Estimates, from a fitted model

Each compound, then its ML-estimated thermal conductivity κ [W/(m K)]
GeNaNd$_3$S$_7$ (P6$_3$): 0.99
K$_3$MoS$_9$Y$_3$: 1.43
AuSbY: 1.95
As$_4$Cd$_2$SiSn (I$\bar{4}$): 3.29
GeK$_2$Te$_3$: 0.78
Y0.9Tb0.1 (Im-3m): 8.2
S$_7$TaYb$_3$: 1.03
Mn$_5$Sb$_6$Sr$_3$: 2.72